# Learned estimates of DFT results (not simulated directly)

Al16Pt7Sc6 in Fm-3m / ML-r2SCAN / mean phonon frequency 217 cm-1